formula  space group  case  theory  r²SCAN adsorption energy of Cl [eV]
PtW3  Fm-3m  (110) surface  ML-r2SCAN  -2.0